Estimates from a network trained on simulations for possibly hypothetical materials (not first-principles results).

- In–Zn–W–Ga–O glass (29.3 at.% In, 4.2 at.% Zn, 3.9 at.% W, 1.2 at.% Ga and 61.5 at.% O): ML-r2SCAN+rVV10 (remark: a learned potential made the glass) formation energy relative to the pure elements -1.84 eV atom⁻¹
- Al7B3 glass: ML-r2SCAN (remark: a learned potential made the glass) formation energy relative to the pure elements 0.05 eV atom⁻¹
- NiSiNH glass (atomic ratio Ni:Si:N:H = 74:4:7:15, ρ = 2.161 g/cm³): ML-r2SCAN+rVV10 (remark: a learned potential made the glass) formation energy relative to the pure elements 0.13 eV atom⁻¹
- GeTeSe glass (atomic ratio Ge:Te:Se = 15:15:70): ML-r2SCAN+rVV10 (remark: a learned potential made the glass) formation energy relative to the pure elements -0.05 eV atom⁻¹
- WSiN glass (atomic ratio W:Si:N = 75:12:13): ML-r2SCAN (remark: a learned potential made the glass) formation energy relative to the pure elements 0.19 eV atom⁻¹
- B–Ca–P–O glass (20.5 at.% B, 10.1 at.% Ca, 8.1 at.% P and 61.2 at.% O): ML-r2SCAN+rVV10 (remark: a learned potential made the glass) formation energy relative to the pure elements -2.77 eV atom⁻¹
- Ti–La–O glass (20.8 at.% Ti, 15.1 at.% La and 64.2 at.% O): ML-r2SCAN+rVV10 (remark: a learned potential made the glass) formation energy relative to the pure elements -3.58 eV atom⁻¹
- amorphous C45H38Si12O5 at 2.197 g/cm³: ML-r2SCAN+rVV10 (remark: a learned potential made the glass) formation energy relative to the pure elements -0.06 eV atom⁻¹
- In–Ga–P–O glass (20.8 at.% In, 13.8 at.% Ga, 3.8 at.% P and 61.5 at.% O): ML-r2SCAN+rVV10 (remark: a learned potential made the glass) formation energy relative to the pure elements -1.97 eV atom⁻¹
- amorphous B73P14Si13 oxide: ML-r2SCAN+rVV10 (remark: a learned potential made the glass) formation energy relative to the pure elements -2.54 eV atom⁻¹
- amorphous Si57Ni23P20 oxide: ML-r2SCAN+rVV10 (remark: a learned potential made the glass) formation energy relative to the pure elements -2.65 eV atom⁻¹
- Ge–Zr–La–O glass (26.7 at.% Ge, 4.1 at.% Zr, 3 at.% La and 66.2 at.% O): ML-r2SCAN+rVV10 (remark: a learned potential made the glass) formation energy relative to the pure elements -2.10 eV atom⁻¹
- BiYSe glass (atomic ratio Bi:Y:Se = 44:43:13): ML-r2SCAN+rVV10 (remark: a learned potential made the glass) formation energy relative to the pure elements -0.80 eV atom⁻¹
- Y–Ti–O–N glass (36.1 at.% Y, 4.9 at.% Ti, 49 at.% O and 10 at.% N): ML-r2SCAN+rVV10 (remark: a learned potential made the glass) formation energy relative to the pure elements -3.40 eV atom⁻¹
- amorphous Ca73Zr18N9: ML-r2SCAN (remark: a learned potential made the glass) formation energy relative to the pure elements -0.08 eV atom⁻¹
- amorphous Ge7Sb8Te78Se7: ML-r2SCAN+rVV10 (remark: a learned potential made the glass) formation energy relative to the pure elements 0.07 eV atom⁻¹
- Si–B–P–O glass (22.4 at.% Si, 7.5 at.% B, 4.1 at.% P and 66.1 at.% O): ML-r2SCAN+rVV10 (remark: a learned potential made the glass) formation energy relative to the pure elements -2.79 eV atom⁻¹
- SnGeSiTe glass (atomic ratio Sn:Ge:Si:Te = 19:18:51:12): ML-r2SCAN+rVV10 (remark: a learned potential made the glass) formation energy relative to the pure elements 0.13 eV atom⁻¹
- Sn9N glass (ρ = 2.191 g/cm³): ML-r2SCAN+rVV10 (remark: a learned potential made the glass) formation energy relative to the pure elements 0.19 eV atom⁻¹
- Si–Al–Nb–O–N glass (28.8 at.% Si, 10.1 at.% Al, 1.6 at.% Nb, 25 at.% O and 34.5 at.% N): ML-r2SCAN+rVV10 (remark: a learned potential made the glass) formation energy relative to the pure elements -1.85 eV atom⁻¹
- amorphous La68Ti24Ge8 oxide: ML-r2SCAN+rVV10 (remark: a learned potential made the glass) formation energy relative to the pure elements -3.53 eV atom⁻¹
- amorphous S16Te84: ML-r2SCAN+rVV10 (remark: a learned potential made the glass) formation energy relative to the pure elements 0.13 eV atom⁻¹
- Mg–Y–Al–O–N glass (38.5 at.% Mg, 6.8 at.% Y, 3.4 at.% Al, 46.1 at.% O and 5.1 at.% N): ML-r2SCAN+rVV10 (remark: a learned potential made the glass) formation energy relative to the pure elements -2.80 eV atom⁻¹
- amorphous Al57La19Ge15B9 oxide: ML-r2SCAN+rVV10 (remark: a learned potential made the glass) formation energy relative to the pure elements -3.04 eV atom⁻¹